Estimates, from a fitted model

For each compound: ML-estimated Debye temperature [kelvin]; ML-estimated incompressibility [GPa]; ML-estimated formation energy [eV/atom]
MgTmAl intermetallic, 340, 65, -0.34
Na3NbZn2O6 (sodium niobium zinc oxide), 455, 97, -2.22
SnBe13 intermetallic, 888, 110, 0.01
NaCd3Ru4O12, 443, 188, -1.29
Sb2Co2O7, 512, 183, -1.52
AlI2 (aluminum iodide), 114, 10.5, -0.71
LuMnGe (lutetium manganese germanide), 294, 99, -0.63
ZnGeNi2Sb2, 275, 99, -0.28
Al7Ge4As6, 373, 71, -0.40
Er4MgCo intermetallic, 204, 57, -0.20
CdTiIr2 intermetallic, 305, 218, -0.53
HgAuCuTe3 (mercury gold copper telluride), 151, 41.9, -0.12
Ba0.42Ni4SnSb11, 255, 82, -0.23
Na3Cu2SbO6, 445, 89, -1.55
Sc3Sb (scandium antimonide), 317, 68, -0.70
WAs (tungsten arsenide) (Pnma), 369, 195, -0.11
Ga20SbPt4, 267, 89, -0.34
ordered Be2TeS4, 308, 30.1, -0.67
Sc1.99Ge0.01O3, 688, 190, -3.96
EuAgSb2 (europium silver antimonide), 198, 48.0, -0.68
Cr0.84Fe1.16As (chromium iron arsenide), 350, 133, -0.21
Ga5AgSe8, 230, 43.0, -0.68
YAsSe4, 209, 39.3, -0.89
LiLu(WO4)2, 328, 121, -2.67
Na2Mg5Sn3, 267, 34.6, -0.29
Sr5Al4Bi5, 186, 37.8, -0.61
Mn2SnPt intermetallic (I-4m2), 229, 117, -0.39
TiPdSi (titanium palladium silicide), 477, 175, -0.86
HoVSn intermetallic, 254, 83, -0.53
Tc2Sb3 (technetium antimonide), 266, 109, -0.12
LaCeFe7 intermetallic, 264, 96, -0.05
MnOs2Pb2 intermetallic, 178, 107, 0.25